Task: estimate the ML-DFT-r2SCAN result for La2Pd4GaAs3 in R3.
Answer: compression modulus 112 GPa

Task: estimate the ML-r2SCAN+U result for Li24SrMn3Cl32 in I4/mmm, no. 139.
Answer: compression modulus 32 GPa

Q: What does ML-DFT-r2SCAN give for Cs2Zn3S4 in Ibam?
A: The compression modulus is 32 GPa.

Q: What does ML-DFT-r2SCAN give for TaPd4Pt3 in Ama2?
A: The compression modulus is 229 GPa.

Task: estimate the ML-DFT-r2SCAN result for SrNi2N2 in I4/mmm, no. 139.
Answer: compression modulus 111 GPa

Task: estimate the ML-r2SCAN+rVV10 result for TlH3Au3Br9 in P2_1, no. 4.
Answer: compression modulus 14 GPa

Q: What does ML-DFT-r2SCAN give for CoGe3 in Cmce, no. 64?
A: The compression modulus is 113 GPa.

Q: What does ML-DFT-r2SCAN give for ZrRuRhGa in F-43m, no. 216?
A: The compression modulus is 207 GPa.

Task: estimate the ML-DFT-r2SCAN result for K2MgGeTe4 in P42_12, no. 90.
Answer: compression modulus 18 GPa

Q: What does ML-DFT-r2SCAN give for Y4Zn3Al in Pmm2?
A: The compression modulus is 63 GPa.

Q: What does ML-DFT-r2SCAN give for Mg3N2 in Ia-3d?
A: The compression modulus is 116 GPa.

Task: estimate the ML-DFT-r2SCAN result for BaHf2O6 in P-31m, no. 162.
Answer: compression modulus 90 GPa